Surrogate-model predictions

ML-HSE06 gives interstitial Ga next to interstitial Li in wurtzite GaN (remark: shallow levels aren't counted) a ε(+4/+2) above the valence band maximum of 1.54 eV.
ML-estimated HSE06 gives Mg on the Si site beside B in place of one C atom in 4H-SiC a binding energy of the complex formed via B_C(-1) + Mg_Si(-2) → B_C–Mg_Si(-3) of -1.76 eV.
ML-predicted HSE06 predicts that Al on Zn's site next to Se on O's site in InGaZnO4 [P2/m] (an ordered alloy) has a binding energy of the neutral pair of -0.1 eV.
ML-estimated HSE06 predicts that Re_int in charge state +4 in HfZrO4 [Pc] (ordered ferroelectric) has an energy barrier for diffusion (excluding formation) of 2.62 eV.
surrogate HSE06 gives the nearest-neighbour pair of Sr at a site normally held by Zr and Ag substituting for Zr in m-ZrO2 (remark: shallow levels aren't counted) a transition level for -4/-5 relative to the VBM of 2.48 eV.
ML-estimated HSE06 predicts that N on C's site next to Pt on C's site in diamond (remark: shallow levels aren't counted) has a +1/0 thermodynamic level (from VBM) of 1.82 eV.
estimated HSE06 gives the C_O-Si_Sn complex in rutile SnO2 a charge-conserving binding energy for C_O(+6) + Si_Sn(0) → C_O–Si_Sn(+6) of 1.88 eV.
ML-HSE06 predicts that the nearest-neighbour pair of the Ag_Si substitutional defect and one Zn atom in place of a host Si atom in diamond cubic Si has a reaction energy gain for Ag_Si(0) + Zn_Si(-1) → Ag_Si–Zn_Si(-1) of 1.69 eV.
surrogate HSE06 gives the Sc_Hf-Si_Hf complex in baddeleyite-type HfO2 a binding energy (positive if they attract) (Sc_Hf(+1) + Si_Hf(+1) → Sc_Hf–Si_Hf(+2)) of 0.48 eV.
surrogate HSE06 gives substitutional germanium on the aluminum sublattice paired with interstitial beryllium in alpha-Al2O3 [R-3c] a binding energy (positive if they attract) (Ge_Al(+1) + Be_i(+2) → Ge_Al–Be_i(+3)) of -0.89 eV.
estimated HSE06 gives S substituting for O as a nearest neighbour of Be at a site normally held by Zn in wurtzite ZnO [P63mc] a binding energy of the complex formed via Be_Zn(+1) + S_O(0) → Be_Zn–S_O(+1) of 0.49 eV.
ML-predicted HSE06 gives W on Al's site next to a vacancy of Al in wurtzite AlN [P63mc] a E_B (neutral) of 5.48 eV.
ML-hybrid DFT (HSE06) gives selenium incorporated on the nitrogen sublattice adjacent to a vanadium interstitial in cubic boron nitride a complex binding energy for E_F at the CBM (isolated defects minus complex) of 1.98 eV.
estimated HSE06 gives the 1NN complex of the Zn_Y substitutional defect with As occupying one O site in cubic Y2O3 [Ia-3] (remark: shallow levels aren't counted) a -1/-2 level relative to the VBM of 3.3 eV.
estimated HSE06 predicts that an interstitial Mn atom and a single Ca vacancy side by side in α-CaF2 has an energy released by the reaction v_Ca(-2) + Mn_i(-1) → v_Ca–Mn_i(-3) of -0.43 eV.
ML-HSE06 predicts that the In_Ga-O_P pair in zinc-blende GaP [F-43m] has a neutral-state association energy of 0.45 eV.